| Crystal | Space group | Method | Birefringence at 589 nm |
|---|---|---|---|
| TcCa$_{2}$LiN$_{4}$ | #11 | ML-r2SCAN shifted to the HSE06 gap | 0.111 |
| HgSrTe$_{2}$ | #140 | ML-r2SCAN+rVV10 shifted to the HSE06 gap | 0.68 |